According to ML-r2SCAN shifted to the HSE06 gap, NbYSr$_2$O$_6$ (Pn-3) has an onset of direct absorption at 1 per μm of 4.99 eV.